compound; theory; remark; result
W(110)–YAlO3(010) interface; ML-r2SCAN+rVV10 with HSE06 band edges; -; Schottky barrier Φn 3.55 eV
PbTiO3/YInO3 interface on a (001) BaSn0.25Ti0.75O3 substrate; an ML model of a dielectric-dependent hybrid + SOC; this method failed a lab check; valence band lineup (PbTiO3 measured from YInO3) 1.03 eV